Calculated results with some random noise added

With approximate HSE06, we obtain for substitutional Ca on the Hf site and Sc on the Hf sublattice on neighbouring sites in monoclinic HfO2 (P21/c) a binding energy (positive if they attract) (Fermi level at the conduction band's bottom) of -0.52 eV.